Estimates for ideal, clean interfaces

At the estimated r2SCAN+rVV10 level, the R-3m B(10-11)/R-3c TeO3(10-11) interface shows a work of separation of 4.2 J/m².
At the estimated r2SCAN+rVV10 level, the P4/mmm NbRu(110)/F-43m TiCoSb(110) interface (remark: this method failed a lab check: work of separation) shows a work of separation of 3.9 J/m².
According to estimated r2SCAN+rVV10, the Im-3m Fe(100)/Cmcm ScGe(111) interface has a work of separation of 3.1 J/m².
According to estimated r2SCAN+rVV10, the P63/mmc Ru2B3(10-10)/P63/mmc Co(0001) interface has a work of separation of 4.5 J/m².